Tm25Ga3Rh2 in Pc
functional: ML-DFT (r2SCAN)
lowest plasma frequency: 0.98 eV

tetragonal Ta5FeSi2 in I4/mcm, no. 140
functional: ML-DFT (r2SCAN)
lowest plasma frequency: 2.15 eV

Zr2NbMoC3 in Cm
functional: ML-DFT (r2SCAN)
lowest plasma frequency: 3.05 eV

hexagonal Y4Ir5 in P6_3/mmc, no. 194
functional: ML-DFT (r2SCAN)
lowest plasma frequency: 2.00 eV

monoclinic Sc2Ir2SiAl3 in Cm, no. 8
functional: ML-DFT (r2SCAN)
lowest plasma frequency: 3.33 eV

hexagonal Ta2SiO in P6_3/mmc, no. 194
functional: ML-DFT (r2SCAN)
lowest plasma frequency: 3.23 eV

tetragonal SrLa2ZrCo in P4/mmm, no. 123
functional: ML-DFT (r2SCAN)
lowest plasma frequency: 2.61 eV

trigonal CaMg3Nb5 in P-3m1, no. 164
functional: ML-DFT (r2SCAN)
lowest plasma frequency: 2.35 eV

Zr2Ni9In in P4/mmm
functional: ML-DFT (r2SCAN)
lowest plasma frequency: 2.09 eV

tetragonal PdGa4 in P-42_1c, no. 114
functional: ML-DFT (r2SCAN)
lowest plasma frequency: 5.22 eV

Sr6ZnMg2 in P-62m
functional: ML-r2SCAN+rVV10
lowest plasma frequency: 2.06 eV

orthorhombic SrNb3Au2 in Pmc2_1, no. 26
functional: ML-DFT (r2SCAN)
lowest plasma frequency: 1.85 eV

tetragonal MnPd4 in I4/m, no. 87
functional: ML-DFT (r2SCAN)
lowest plasma frequency: 2.90 eV

hexagonal Cr4ZnC2As in P-6m2, no. 187
functional: ML-DFT (r2SCAN)
lowest plasma frequency: 1.03 eV

SrTi7In7Cu8O43 in P3m1
functional: ML-DFT (r2SCAN)
lowest plasma frequency: 0.46 eV

Sb5Ag7 in C2/m
functional: ML-DFT (r2SCAN)
lowest plasma frequency: 2.89 eV

SnMo6S6 in C2/m
functional: ML-r2SCAN+rVV10
lowest plasma frequency: 0.54 eV

orthorhombic NdMg5Ga in Cmcm, no. 63
functional: ML-DFT (r2SCAN)
lowest plasma frequency: 2.72 eV

tetragonal ScZr2Ni3 in P4/mmm, no. 123
functional: ML-DFT (r2SCAN)
lowest plasma frequency: 4.12 eV

tetragonal V2W15In2 in P4/mmm, no. 123
functional: ML-DFT (r2SCAN)
lowest plasma frequency: 2.22 eV

tetragonal VRh2Be8 in P4_322, no. 95
functional: ML-DFT (r2SCAN)
lowest plasma frequency: 2.01 eV

tetragonal Hf3TiAu2 in P4mm, no. 99
functional: ML-DFT (r2SCAN)
lowest plasma frequency: 2.80 eV

orthorhombic NaNbS3 in Cmcm, no. 63
functional: ML-DFT (r2SCAN)
lowest plasma frequency: 0.29 eV

Ta4PtC2P in Cm
functional: ML-DFT (r2SCAN)
lowest plasma frequency: 2.47 eV